Values estimated by a neural network.

| Formula | Functional | Remark | Result |
|---|---|---|---|
| β-Ga₂O₃/β-Ga₁.₇₅Al₀.₂₅O₃ interface on a (010) β-In₀.₂₅Ga₁.₇₅O₃ substrate | an ML model of a dielectric-dependent hybrid + SOC | this method failed a lab check | valence-band edge of β-Ga₂O₃ above that of β-Al₀.₂₅Ga₁.₇₅O₃ -0.03 eV |
| SrTi₀.₂₅Sn₀.₇₅O₃/Bi₀.₅La₀.₅LuO₃ interface on a (001) LaScO₃ substrate | an ML model of a dielectric-dependent hybrid + SOC | this method failed a lab check | valence-band edge of SrSn₀.₇₅Ti₀.₂₅O₃ above that of La₀.₅Bi₀.₅LuO₃ -1.35 eV |
| β-Al0.75In0.25GaO3/β-Al1.25Ga0.75O3 on β-Ga2O3(−201) | an ML model of a dielectric-dependent hybrid + SOC | this method failed a lab check | valence-band edge of β-Al₀.₇₅In₀.₂₅GaO₃ above that of β-Al₁.₂₅Ga₀.₇₅O₃ 0.34 eV |
| β-Ga₂O₃/β-AlGa₀.₇₅In₀.₂₅O₃ interface on a (2̄01) β-Al₀.₇₅Ga₁.₂₅O₃ substrate | an ML model of a dielectric-dependent hybrid + SOC | this method failed a lab check | valence-band edge of β-Ga₂O₃ above that of β-AlIn₀.₂₅Ga₀.₇₅O₃ 0.01 eV |
| KNb₀.₂₅Ta₀.₇₅O₃/Bi₀.₅La₀.₅ScO₃ interface on a (001) KNbO₃ substrate | an ML model of a dielectric-dependent hybrid + SOC | this method failed a lab check | valence-band edge of KTa₀.₇₅Nb₀.₂₅O₃ above that of La₀.₅Bi₀.₅ScO₃ -0.89 eV |
| YGaO₃/sodium antimonate interface on a (001) YAl₀.₅Sc₀.₅O₃ substrate | an ML model of a dielectric-dependent hybrid + SOC | this method failed a lab check | valence-band edge of YGaO₃ above that of NaSbO₃ 0.68 eV |
| YSc₀.₅Al₀.₅O₃/Ag₀.₅K₀.₅TaO₃ interface on a (001) SrTiO₃ substrate | an ML model of a dielectric-dependent hybrid + SOC | this method failed a lab check | valence-band edge of YAl₀.₅Sc₀.₅O₃ above that of K₀.₅Ag₀.₅TaO₃ -0.45 eV |
| β-Al1.25In0.5Ga0.25O3/β-Ga2O3 on β-Al0.75In0.5Ga0.75O3(001) | an ML model of a dielectric-dependent hybrid + SOC | this method failed a lab check | valence-band edge of β-Al₁.₂₅In₀.₅Ga₀.₂₅O₃ above that of β-Ga₂O₃ -0.21 eV |
| lead metastannate/rubidium niobate interface on a (001) K₀.₅Ag₀.₅Nb₀.₇₅Sb₀.₂₅O₃ substrate | an ML model of a dielectric-dependent hybrid + SOC | this method failed a lab check | valence-band edge of PbSnO₃ above that of RbNbO₃ 0.42 eV |
| NaNb₀.₇₅Ta₀.₂₅O₃/strontium titanate interface on a (001) Sr₀.₅Pb₀.₅HfO₃ substrate | an ML model of a dielectric-dependent hybrid + SOC | this method failed a lab check | valence-band edge of NaTa₀.₂₅Nb₀.₇₅O₃ above that of SrTiO₃ -0.11 eV |
| β-AlGa₀.₇₅In₀.₂₅O₃/β-Ga₂O₃ interface on a (010) β-Al₀.₂₅Ga₁.₇₅O₃ substrate | an ML model of a dielectric-dependent hybrid + SOC | this method failed a lab check | valence-band edge of β-AlIn₀.₂₅Ga₀.₇₅O₃ above that of β-Ga₂O₃ -0.06 eV |
| β-Ga₂O₃/β-In₀.₅Al₁.₅O₃ interface on a (010) β-Al₀.₂₅Ga₁.₇₅O₃ substrate | an ML model of a dielectric-dependent hybrid + SOC | this method failed a lab check | valence-band edge of β-Ga₂O₃ above that of β-Al₁.₅In₀.₅O₃ 0.22 eV |
| Ca₀.₅Ba₀.₅SnO₃/Pb₀.₅Sr₀.₅ZrO₃ interface on a (001) SrTiO₃ substrate | an ML model of a dielectric-dependent hybrid + SOC | this method failed a lab check | valence-band edge of Ba₀.₅Ca₀.₅SnO₃ above that of Sr₀.₅Pb₀.₅ZrO₃ -1.80 eV |
| β-Ga₁.₂₅Al₀.₇₅O₃/β-Sc₀.₇₅Al₁.₂₅O₃ interface on a (2̄01) β-Al₀.₇₅Ga₁.₂₅O₃ substrate | an ML model of a dielectric-dependent hybrid + SOC | this method failed a lab check | valence-band edge of β-Al₀.₇₅Ga₁.₂₅O₃ above that of β-Al₁.₂₅Sc₀.₇₅O₃ 0.11 eV |
| barium zirconate/lanthanum indate interface on a (001) PbSnO₃ substrate | an ML model of a dielectric-dependent hybrid + SOC | this method failed a lab check | valence-band edge of BaZrO₃ above that of LaInO₃ -0.53 eV |
| sodium niobate/barium stannate interface on a (001) Ba₀.₅Sr₀.₅TiO₃ substrate | an ML model of a dielectric-dependent hybrid + SOC | this method failed a lab check | valence-band edge of NaNbO₃ above that of BaSnO₃ 0.55 eV |
| β-Al₀.₅In₀.₂₅Ga₁.₂₅O₃/β-Ga₀.₅Al₁.₅O₃ interface on a (001) β-Ga₂O₃ substrate | an ML model of a dielectric-dependent hybrid + SOC | this method failed a lab check | valence-band edge of β-Al₀.₅In₀.₂₅Ga₁.₂₅O₃ above that of β-Al₁.₅Ga₀.₅O₃ 0.34 eV |
| BaTi₀.₇₅Sn₀.₂₅O₃/calcium zirconate interface on a (001) BaSn₀.₂₅Ti₀.₇₅O₃ substrate | an ML model of a dielectric-dependent hybrid + SOC | this method failed a lab check | valence-band edge of BaSn₀.₂₅Ti₀.₇₅O₃ above that of CaZrO₃ 0.46 eV |
| Pb₀.₅Sr₀.₅HfO₃/Bi₀.₅La₀.₅InO₃ interface on a (001) KTa₀.₅Nb₀.₅O₃ substrate | an ML model of a dielectric-dependent hybrid + SOC | this method failed a lab check | valence-band edge of Sr₀.₅Pb₀.₅HfO₃ above that of La₀.₅Bi₀.₅InO₃ -0.04 eV |
| β-AlGaO₃/β-Ga₁.₇₅In₀.₂₅O₃ interface on a (010) β-Al₀.₇₅Ga₁.₂₅O₃ substrate | an ML model of a dielectric-dependent hybrid + SOC | this method failed a lab check | valence-band edge of β-AlGaO₃ above that of β-In₀.₂₅Ga₁.₇₅O₃ -0.01 eV |
| Y0.5Bi0.5ScO3/SrZr0.75Sn0.25O3 on KTaO3(001) | an ML model of a dielectric-dependent hybrid + SOC | this method failed a lab check | valence-band edge of Y₀.₅Bi₀.₅ScO₃ above that of SrZr₀.₇₅Sn₀.₂₅O₃ 1.47 eV |
| β-Al₁.₂₅In₀.₂₅Ga₀.₅O₃/β-AlGa₀.₅In₀.₅O₃ interface on a (2̄01) β-Ga₂O₃ substrate | an ML model of a dielectric-dependent hybrid + SOC | this method failed a lab check | valence-band edge of β-Al₁.₂₅In₀.₂₅Ga₀.₅O₃ above that of β-AlIn₀.₅Ga₀.₅O₃ -0.37 eV |
| potassium niobate/Bi₀.₅Y₀.₅ScO₃ interface on a (001) BiScO₃ substrate | an ML model of a dielectric-dependent hybrid + SOC | this method failed a lab check | valence-band edge of KNbO₃ above that of Y₀.₅Bi₀.₅ScO₃ -0.59 eV |
| β-Al₁.₂₅In₀.₂₅Ga₀.₅O₃/β-Ga₁.₂₅Al₀.₇₅O₃ interface on a (001) β-AlGaO₃ substrate | an ML model of a dielectric-dependent hybrid + SOC | this method failed a lab check | valence-band edge of β-Al₁.₂₅In₀.₂₅Ga₀.₅O₃ above that of β-Al₀.₇₅Ga₁.₂₅O₃ -0.10 eV |